Learned estimates of DFT results for real and hypothetical materials (not simulated directly).

When the Ca-Zr-Ir-Al compound CaZrIr4Al3 (No. 123) is calculated with ML-r²SCAN, the estimated band gap is 0.00 eV.
We ran ML-r2SCAN+rVV10 with HSE06 band edges on Ir(001) on SrO-ended SrTiO3(001) (cubic perovskite structure) and found that its Schottky barrier height for electrons is 1.02 eV.
When a neutral Ca vacancy in Ca3Si9B36N (R3m) (Ca-rich) is calculated with ML-r²SCAN, the formation energy E_f is 4.05 eV.
We ran ML-r2SCAN+rVV10 with HSE06 band edges on cubic Gd2O3(110) on cubic Ge(100), fit 2 (remark: 4f levels left out) and found that its valence band offset Ev(Gd2O3) − Ev(Ge) is -3.67 eV.
When MgMnGe2O6 (No. 164) is calculated with ML-r2SCAN+U, the shear modulus μ is 68 GPa.
When amorphous Ge0.6Zr0.4O2 on monolayer MoTe2 is calculated with ML-r2SCAN with hybrid band edges (remark: a learned potential made the glass; this method failed a lab check), the conduction band discontinuity (barrier for electrons) is 0.75 eV.
We ran ML-r2SCAN+rVV10 on a-(TeO2)0.88(CaO)0.12 (remark: a learned potential made the glass) and found that its density (d) is 5.35 g/cm3.
We ran ML-DD-r2SCANH with spin-orbit coupling on AlSi4P (No. 156) and found that its estimated band gap is 1.24 eV.
When a Nb3Ge/AlGaN2(000-1) stack is calculated with ML-r2SCAN with HSE06 band edges (remark: this method failed a lab check), the Schottky barrier height for electrons is 1.80 eV.
When the (102) facet of Li2GeN2 (No. 122) is calculated with ML-r²SCAN, the VBM depth below vacuum is 4.22 eV.
When substitutional carbon on the antimony site (CSb) in LiSbF6 (No. 148) is calculated with ML-r2SCAN with HSE06 band edges (remark: further charges may be stable), the acceptor ionization energy (-1/0) is 4.21 eV.
When scandium selenide (Sc7Se) (No. 63) is calculated with ML-r²SCAN, the enthalpy of formation is -0.41 eV atom⁻¹.
We ran ML-PBEsol on cerium nickel arsenide (Ce2Ni12As7) (No. 174) and found that its estimated band gap is 0.00 eV.
We ran ML-r²SCAN on a PtSb/ZnSe(110) stack and found that its energy per unit interface area is 0.86 J/m².
When a NbIr3/CdTe(001) stack is calculated with ML-r²SCAN, the energy per unit interface area is 1.49 J/m².
When La2Ni2SbAs (No. 187) is calculated with ML-r²SCAN, the enthalpy of formation is -1.06 eV atom⁻¹.
We ran ML-r²SCAN on a-Ge48As29Sb4Se19 (remark: a learned potential made the glass) and found that its zero-frequency dielectric constant is 22.2.
We ran ML-r²SCAN on cesium sodium lithium arsenide (CsNa2Li3As2) (No. 166) and found that its enthalpy of formation is -0.67 eV atom⁻¹.
When Ge2HgNpI6 (No. 146) is calculated with ML-r2SCAN+rVV10, the electron band mass is 13.0 m0.
We ran ML-r2SCAN+rVV10 on a-(SnO2)0.41(SiO2)0.37(ZnO)0.22 (remark: a learned potential made the glass) and found that its density (d) is 4.70 g/cm3.
We ran ML-r²SCAN on Na2ZrSe2S (No. 2) and found that its electron band mass is 1.14 m0.
We ran ML-r2SCAN+rVV10 with HSE06 band edges on Fd-3m LiGa(111) on F-43m GaAs(111)B (remark: this method failed a lab check) and found that its Schottky barrier height for electrons is 0.83 eV.
When Al2(HVO3)3 (No. 176) is calculated with ML-r²SCAN (remark: without LO-TO splitting), the top zone-centre optical mode is 2866 cm⁻¹.
When N on Se's site in SrAu2SnSe4 (P312) (in the growth that favours it most) is calculated with ML-r2SCAN+rVV10 with HSE06 band edges (remark: further charges may be stable), the formation energy for EF in the middle of the band gap is 3.45 eV.
We ran ML-r²SCAN on scandium indium sulfide (Sc2InS) (No. 160) and found that its shear modulus μ is 47.8 GPa.
We ran ML-HSE06 with spin–orbit coupling on In0.5Al0.5As0.0625P0.9375/Zn0.75Cd0.25S0.375Se0.625 on GaAs(110) (remark: this method failed a lab check) and found that its conduction band offset Ec(Zn0.75Cd0.25S0.375Se0.625) − Ec(In0.5Al0.5As0.0625P0.9375) is -0.31 eV.
When a-As55Sb14Se14S17 is calculated with ML-r2SCAN+rVV10 (remark: a learned potential made the glass), the formation energy relative to the pure elements is 0.02 eV atom⁻¹.
We ran ML-r2SCANh on Ca2Ce2Mg3Sn3P10 (No. 2) (remark: without LO-TO splitting) and found that its top zone-centre optical mode is 369 cm⁻¹.
When a film of Re(0001) on KCl(110) (rock salt structure) is calculated with ML-r2SCAN+rVV10 (remark: this method failed a lab check), the interfacial cleavage energy is 0.52 J/m².
When Ge11H13ClN2O2 (No. 4) is calculated with ML-r2SCAN+rVV10, the valence-band hole effective mass is 2.22 m0.
When the Sc-Ir-Ga compound Sc2Ir3Ga9 (No. 15) is calculated with ML-r²SCAN, the bulk modulus K is 145 GPa.
When the (10-1) facet of indium nitride (InN) (No. 10) (from the bulk band edges) is calculated with ML-HSE06, the VBM depth below vacuum is 5.49 eV.